Neither calculated nor measured, every value below is a machine-learned model's estimate of what the named method would find. Some random noise has been added.

For an interstitial Ag atom at the boundary between Si(001) and a film of amorphous Ta0.6Si0.4O2.3 (remark: an idealized interface; a learned potential made the glass), the ML-r2SCAN dopant segregation energy (best interface site relative to the semiconductor interior, negative if the interface is preferred) is -1.19 eV.
The predicted segregation energy (energy change on moving the dopant from inside the semiconductor to its most stable interface site) for the Al_i defect at the buried interface of amorphous Hf0.7Al0.3O1.59N0.18-covered SiGe(001) (remark: an idealized interface; a learned potential made the glass), using ML-r2SCAN, is -3.65 eV.
In the case of the Cu (fcc)/Si(110) heterointerface hosting a single Al interstitial (remark: an idealized interface), the interfacial segregation energy (energy at the preferred interface site, taking the semiconductor interior as zero) from ML-r2SCAN is -2.0 eV.
The ML-r2SCAN functional places the best-site segregation energy (interface minus semiconductor interior) for an interstitial vanadium atom at an interface site in the V3Ge (relaxed from COD 1538974)/Si(001) stack (remark: an idealized interface) at -2.57 eV.
For the Pt7Cu (relaxed from COD 9017665)/Si(110) interface with Bi substituting for Si (remark: an idealized interface), the ML-r2SCAN bulk-to-interface transfer energy (dopant energy at the best interface site minus that in the semiconductor) is about -0.78 eV.
The table lists the ML-r2SCAN segregation energy (negative when the best interface site is more stable than a site inside the semiconductor) for interstitial Al at the interface between WGe2 and Si(111) (remark: an idealized interface) as -2.2 eV.
The energy of segregation (dopant at the optimal interface site minus dopant in the semiconductor) for an extra B atom between lattice sites at an interface site in the Li (bcc)/Si(001) stack (remark: an idealized interface), according to ML-r2SCAN, is about -3.2 eV.
